Task: estimate the ML-r2SCAN meta-GGA result for In2Cu5SiSnAu5 in P4/mmm.
Answer: bulk modulus 116 GPa

Task: estimate the ML-r2SCAN meta-GGA result for a-SiO2/a-HfO2 (oxide layer: 75% Ce + 25% Sn) (remark: a learned potential made the glass; this method failed a lab check; the HfO2 is largely crystalline).
Answer: threshold shift -0.42 V